Estimated by a model fitted to DFT

S on C's site next to S on Si's site in 3C-SiC was studied in surrogate HSE06, where its binding energy (positive if they attract) (S_C(+2) + S_Si(0) + e⁻ → S_C–S_Si(+1)) equals 1.54 eV.
Vanadium migration by the interstitial mechanism in HfO2 [P21/c] (monoclinic, charge +2) was studied in ML-predicted r2SCAN, where its migration barrier equals 2.89 eV.
One C atom in place of a host Al atom directly beside the Na interstitial in α-Al2O3 was studied in ML-predicted HSE06 (remark: shallow levels aren't counted), where its -3/-4 ionization level above the VBM equals 6.96 eV.